ML-r2SCAN predicts that Ag1 Na1 Se1 (space group Pbcn) has a magnetic moment per atom of 0.000 Bohr magnetons per atom.

ML-r2SCAN predicts that AlGa2Sn (space group Cmcm) has a magnetic moment per atom of 0.000 Bohr magnetons per atom.

ML-r2SCAN predicts that Hg2 Rh1 Zr6 (space group P-62m) has a magnetic moment per atom of 0.001 Bohr magnetons per atom.

ML-r2SCAN gives Ge2 Sc1 Y3 (space group Ibam) a magnetic moment per atom of 0.288 Bohr magnetons per atom.